Machine-learning estimates, not calculations

Compound; Method; Remark; Result
film of Be (0001) on Li-terminated LiAlO2 (101) (γ-LiAlO2 structure); surrogate r2SCAN+rVV10; this method failed a lab check: a work of adhesion's change between two substrates; separation work 0.72 J m-2
Pm-3m LaZn(111) on P4/mmm FePd(001); surrogate r2SCAN+rVV10; -; ideal work of separation (W_sep) 2.98 J m-2
cubic Si (100) on orthorhombic Zn2SnO4 (001) [spinel (100)]; surrogate r2SCAN+rVV10; -; ideal work of separation (W_sep) 2.17 J m-2
cubic RuAl (110) on hexagonal CaAgAs (10-10); surrogate r2SCAN+rVV10; this method failed a lab check: work of separation; ideal work of separation (W_sep) 2.43 J m-2